formula  space group  case  theory  remark  result
CaMgO2  Pna21  Ca on Mg's site, in the growth that favours it most  ML-r2SCAN with HSE06 band edges  further charges may be stable  midgap formation energy 0.51 eV
orthorhombic CuAlSeS  I212121, no. 24  Cl_S center, in the growth that favours it most  ML-r2SCAN with HSE06 band edges  further charges may be stable  midgap formation energy 1.27 eV
HgCdS2  Pmn21  Ag on Cd's site, in the growth that favours it most  ML-r2SCAN+rVV10 with HSE06 band edges  further charges may be stable  midgap formation energy 0.56 eV
trigonal ScAlCO  P-3m1, no. 164  N_O center, in the growth that favours it most  ML-r2SCAN+rVV10 with HSE06 band edges  further charges may be stable  midgap formation energy 0.57 eV
Ba3HfSe5  Pnma  interstitial Se, in the growth that favours it most  ML-r2SCAN with HSE06 band edges  further charges may be stable  midgap formation energy 0.80 eV
rhombohedral K5CuSb2  R-3m, no. 166  Cu_i center, in the growth that favours it most  ML-r2SCAN with HSE06 band edges  further charges may be stable  midgap formation energy 1.04 eV
hexagonal Al11Ge2N3O16  P63/m, no. 176  O_Ge center  an ML model of the study of a defect (r2SCAN, against HSE06's band edges)  further charges may be stable  formation energy of the defect with the Fermi level at mid-gap, under growth conditions that favour it 7.94 eV
rhombohedral ordered Mg0.25Hg0.75Se  R32, no. 155  S_Se center, in the growth that favours it most  ML-r2SCAN+rVV10 with HSE06 band edges  further charges may be stable  midgap formation energy 0.09 eV
orthorhombic HfGeSe3  Pnma, no. 62  Nb_Hf center, in the growth that favours it most  ML-r2SCAN with HSE06 band edges  further charges may be stable  midgap formation energy 0.92 eV
monoclinic K3Al3Zn3Se7O2  Cc, no. 9  Sb_Se center, in the growth that favours it most  ML-r2SCAN with HSE06 band edges  further charges may be stable  midgap formation energy 1.48 eV
monoclinic Ca2V2O7  C2/m, no. 12  Ti_V center, in the growth that favours it most  ML-r2SCAN with HSE06 band edges  further charges may be stable  midgap formation energy 1.27 eV
rhombohedral CuVO3  R-3, no. 148  F_O center, in the growth that favours it most  ML-r2SCAN with HSE06 band edges  further charges may be stable  midgap formation energy 0.58 eV
orthorhombic TmAgSe2  P212121, no. 19  Sr_Ag center, in the growth that favours it most  ML-r2SCAN with HSE06 band edges  further charges may be stable  midgap formation energy 1.61 eV
tetragonal Ba3CaH2S3  P4/mmm, no. 123  Ba_H center, in the growth that favours it most  ML-r2SCAN+rVV10 with HSE06 band edges  further charges may be stable  midgap formation energy 1.55 eV
hexagonal SrIn2P2  P63/mmc, no. 194  C_P center, in the growth that favours it most  ML-r2SCAN+rVV10 with HSE06 band edges  further charges may be stable  midgap formation energy 1.84 eV
orthorhombic ScTaO4  Cmmm, no. 65  N_O center  an ML model of the study of a defect (r2SCAN, against HSE06's band edges)  further charges may be stable  formation energy of the defect with the Fermi level at mid-gap, under growth conditions that favour it 1.77 eV